At the ML-r2SCAN meta-GGA level, a (102̄)-oriented Be₂Na₂Se₃ surface in P2₁/c shows an ionization energy of 4.91 eV.

According to ML-r2SCAN+rVV10, α-Al(100) deposited on tetragonal TeO₂(101) (remark: this method failed a lab check) has a work of interfacial separation of 2.24 J m-2.